Estimated by a model fitted to DFT

Pm-3m LaCd(110) on P213 ZrOS(110) by surrogate r²SCAN+rVV10 (remark: this method failed a lab check: work of separation) → work of separation 1.89 J/m²
fcc Pd(110)/orthorhombic Ag5SbS4(010) junction by surrogate r²SCAN+rVV10 (remark: this method failed a lab check: work of separation) → work of separation 2.79 J/m²
orthorhombic antiperovskite Ba3GeO(010)/cubic BaO(100) junction by surrogate r²SCAN+rVV10 → work of separation 0.68 J/m²
fcc Cu(100)/hexagonal Nb2AlC(0001) junction by surrogate r²SCAN+rVV10 → work of separation 4.22 J/m²
F-43m TiPtGe(110) on Fm-3m LiH(100) by surrogate r²SCAN+rVV10 → work of separation 1.24 J/m²
L12 CuAu3(110)/cubic LaPt2(110) junction by surrogate r²SCAN+rVV10 → work of separation 3.23 J/m²
bcc W(110)/orthorhombic FeAl6(001) junction by surrogate r²SCAN+rVV10 → work of separation 4.42 J/m²
Rh(001) on top of OsB2(210) by surrogate r²SCAN+rVV10 (remark: this method has passed no lab check, and failed one on pairs that react) → work of separation 4.31 J/m²
Pnnm InS(101) on I41/amd ThSiO4(110) by surrogate r²SCAN+rVV10 → work of separation 1.06 J/m²
cubic LaRu2(100)/cubic AuZn(111) junction by surrogate r²SCAN+rVV10 → work of separation 2.76 J/m²
β-WP2(021)/tetragonal CsAgO(110) junction by surrogate r²SCAN+rVV10 (remark: this method failed a lab check: work of separation) → work of separation 0.72 J/m²
hcp Os(10-11)/rutile IrO2(100) junction by surrogate r²SCAN+rVV10 → work of separation 3.78 J/m²
1T-PtTe2(0001)/cubic ZnSe(111)B junction by surrogate r²SCAN+rVV10 (remark: this method failed a lab check: work of separation) → work of separation 0.5 J/m²
β-Mo2N(001)/cubic Fe(110) junction by surrogate r²SCAN+rVV10 → work of separation 3.75 J/m²
fluorite-type NiSi2(110)/cubic GaSb(110) junction by surrogate r²SCAN+rVV10 (remark: this method failed a lab check: work of separation) → work of separation 0.98 J/m²
ε-GaSe(0001)/cubic BAs(111)A junction by surrogate r²SCAN+rVV10 → work of separation 0.28 J/m²
cubic LuPd(111)/trigonal CaMg2Sb2(10-11) junction by surrogate r²SCAN+rVV10 (remark: this method failed a lab check: work of separation) → work of separation 1.56 J/m²
fcc Au(100)/monoclinic Pb2O3(10-2) junction by surrogate r²SCAN+rVV10 (remark: this method failed a lab check: work of separation) → work of separation 0.89 J/m²
WC-type ZrTe(10-10)/cubic HfB12(110) junction by surrogate r²SCAN+rVV10 → work of separation 1.37 J/m²
P63/mmc Cd(10-10) on Pm-3m CsPbBr3(110) by surrogate r²SCAN+rVV10 (remark: this method failed a lab check: work of separation) → work of separation 0.3 J/m²
orthorhombic MgSiN2(010)/tetragonal Zr3GeO8(001) junction by surrogate r²SCAN+rVV10 → work of separation 2.94 J/m²
cubic LaSn3(111)/fluorite CaF2(111) junction by surrogate r²SCAN+rVV10 (remark: this method failed a lab check: work of separation) → work of separation 0.48 J/m²
P213 CoSi(110) on Fm-3m NaCl(110) by surrogate r²SCAN+rVV10 (remark: this method failed a lab check: work of separation) → work of separation 0.39 J/m²
C49 ZrSi2(021)/cubic YbHg(110) junction by surrogate r²SCAN+rVV10 → work of separation 2.11 J/m²